Estimates for ideal, clean interfaces

Pm3̄m CoGa(110) on Pmc2₁ AlGaN₂(100) [wurtzite (11-20)] / ML-predicted r2SCAN+rVV10 (remark: this method failed a lab check: work of separation) / work of separation 1.5 J/m²
Cmcm YGe(111) on P2₁3 OsSi(110) / ML-predicted r2SCAN+rVV10 (remark: this method failed a lab check: work of separation) / work of separation 2.87 J/m²
P6₃/mmc Ru(101̄0) on R3̄m Bi₂Se₃(0001) / ML-predicted r2SCAN+rVV10 (remark: this method failed a lab check: work of separation) / work of separation 1.76 J/m²
Pm3̄m ThTe(110) on P6/mmm YSi₂(101̄1) / ML-predicted r2SCAN+rVV10 / work of separation 1.75 J/m²
Ccce AuSn₄(010) on Fm3̄m AgBr(100) / ML-predicted r2SCAN+rVV10 (remark: this method failed a lab check: work of separation) / work of separation 0.55 J/m²
I4/mmm ZrAl₃(001) on Fm3̄m TaC(100) / ML-predicted r2SCAN+rVV10 / work of separation 2.07 J/m²
Immm Na2PtO2(010) on R-3m AgInO2(01-12) / ML-predicted r2SCAN+rVV10 / work of separation 0.99 J/m²
Fm3̄m Ni(110) on Pnma LaYO₃(001) / ML-predicted r2SCAN+rVV10 (remark: this method failed a lab check: work of separation) / work of separation 2.16 J/m²
I4/mmm Ba₂ZrO₄(001) on F4̄3m VFeSb(100) / ML-predicted r2SCAN+rVV10 / work of separation 1.54 J/m²
C2/m Sc₂Si₂O₇(110) on Pm3̄m KMnF₃(111) / ML-predicted r2SCAN+rVV10 / work of separation 1.1 J/m²
P63/mmc Ti2AlN(10-10) on P42/mnm TiO2(100) / ML-predicted r2SCAN+rVV10 (remark: this method failed a lab check: work of separation) / work of separation 1.56 J/m²
Fm3̄m ScSe(100) on Fm3̄m LiI(110) / ML-predicted r2SCAN+rVV10 (remark: this method failed a lab check: work of separation) / work of separation 0.26 J/m²
R-3m PdCoO2(01-15) on Pm-3m ScPd3(111) / ML-predicted r2SCAN+rVV10 / work of separation 2.72 J/m²
Pm3̄m Pd₃Sn(111) on Pm3̄m SrTl(110) / ML-predicted r2SCAN+rVV10 / work of separation 2.06 J/m²
Cmcm ScGe2(021) on Pnma SrHfO3(001) / ML-predicted r2SCAN+rVV10 (remark: this method failed a lab check: work of separation) / work of separation 1.12 J/m²
Pm-3m CoGa(110) on P63/mmc Ti(10-10) / ML-predicted r2SCAN+rVV10 / work of separation 4.33 J/m²
Pnma Sb₂S₃(101) on F4̄3m SiC(110) / ML-predicted r2SCAN+rVV10 / work of separation 0.95 J/m²
I4/mcm CoSn₂(101) on I4/mcm Co₂B(101) / ML-predicted r2SCAN+rVV10 / work of separation 2.94 J/m²
P6/mmm TaB2(0001) on I4/mmm Pt2Si(100) / ML-predicted r2SCAN+rVV10 / work of separation 4.59 J/m²
Pnma Sb₂S₃(100) on P6₃/mmc GaSe(0001) / ML-predicted r2SCAN+rVV10 / work of separation 0.2 J/m²
C2/m CuAl(001) on Fm3̄m KF(100) / ML-predicted r2SCAN+rVV10 (remark: this method failed a lab check: work of separation) / work of separation 0.56 J/m²
interface between NiAl(110) and MgWO₄(010) / ML-predicted r2SCAN+rVV10 (remark: this method failed a lab check: a work of adhesion's change between two substrates) / work of separation 0.72 J/m²
Fm3̄m NdS(100) on Fd3̄m SrPd₂(111) / ML-predicted r2SCAN+rVV10 / work of separation 1.26 J/m²
P4/mbm Nb3B2(110) on Fm-3m Ca(110) / ML-predicted r2SCAN+rVV10 / work of separation 2.4 J/m²
Pm3̄m RuAl(100) on Ibam SiS₂(110) / ML-predicted r2SCAN+rVV10 (remark: this method failed a lab check: work of separation) / work of separation 2.85 J/m²
I4₁/amd WB(001) on Fm3̄m NdTe(100) / ML-predicted r2SCAN+rVV10 / work of separation 2.03 J/m²
Cmcm CaAg(001) on Fm3̄m Yb(110) / ML-predicted r2SCAN+rVV10 / work of separation 1.41 J/m²
P6₃/mmc Mg(0001) on Fd3̄m ZrMo₂(111) / ML-predicted r2SCAN+rVV10 / work of separation 3.3 J/m²
Pm3̄m FeNi₃(111) on Pm3̄m Ni₃Si(111) / ML-predicted r2SCAN+rVV10 / work of separation 4.99 J/m²
P4̄2₁m BaSe₃(001) on Fm3̄m ScN(100) / ML-predicted r2SCAN+rVV10 / work of separation 0.52 J/m²
Immm LiC(101) on P3̄m1 La₂O₂S(011̄1) / ML-predicted r2SCAN+rVV10 / work of separation 0.96 J/m²
Imma BaAg₂(011) on R3̄m PtCoO₂(112̄0) / ML-predicted r2SCAN+rVV10 / work of separation 2.04 J/m²